ML-DFT-r2SCAN predicts that orthorhombic Y3PdZn3 (space group Imm2) has a G of 22.5 GPa.
ML-r²SCAN+rVV10 predicts that rhombohedral Ga2Zr5N3 (space group R-3m) has a G of 110 GPa.
ML-r²SCAN+rVV10 gives monoclinic Rb2NaRuBr6 (space group P21/c) a G of 9.5 GPa.
ML-DFT-r2SCAN gives orthorhombic AgScTiO4 (space group Pmc21) a G of 47.8 GPa.
ML-DFT-r2SCAN gives orthorhombic CdAuS2 (space group Cmmm) a G of 16.5 GPa.
ML-r²SCAN+U predicts that monoclinic Ca2NiUO6 (space group C2/m) has a G of 52 GPa.
ML-r²SCAN+rVV10 gives orthorhombic Na6Zn3Si3Ge2Se14S4 (space group Amm2) a G of 12.4 GPa.
ML-DFT-r2SCAN predicts that monoclinic ScTi8O6 (space group P2/c) has a G of 114 GPa.